ML-r²SCAN predicts that a neutral Se vacancy (V_Se) in KSb2Se4 (space group P-1) (Se-rich limit) has a defect formation enthalpy ΔHf of 0.8 eV.